- MgSiP2 (I-42d), Ge_P defect: ML-r2SCAN with HSE06 band edges (remark: further charges may be stable) (-/0) acceptor level above the valence band 1.21 eV
- polar orthorhombic ZrO2, Al_Zr defect: ML-r2SCAN with HSE06 band edges (remark: further charges may be stable) (-/0) acceptor level above the valence band 1.09 eV
- ThAsI (P4/nmm), Ta_Th defect: ML-DFT-HSE06 (remark: further charges may be stable) (-/0) acceptor level above the valence band 1.26 eV
- ErOI (R-3m), V_I defect: ML-r2SCAN with HSE06 band edges (remark: further charges may be stable; 4f levels left out) (-/0) acceptor level above the valence band 3.43 eV
- ordered Cs0.5Rb0.5Pb (I4_1/acd), O_Rb defect: ML-r2SCAN with HSE06 band edges (remark: further charges may be stable) (-/0) acceptor level above the valence band 0.22 eV
- scandium indium telluride (ScInTe3) (Cmc2_1), N_Te defect: ML-DFT-HSE06 (remark: further charges may be stable) (-/0) acceptor level above the valence band 0.03 eV
- Ba(AsF6)F (P-1), K on Ba's site: ML-DFT-HSE06 (remark: further charges may be stable) (-/0) acceptor level above the valence band 1.03 eV
- magnesium cadmium gallium oxide (Mg3CdGa8O16) (P2), O_i defect: ML-r2SCAN with HSE06 band edges (remark: further charges may be stable) (-/0) acceptor level above the valence band 3.22 eV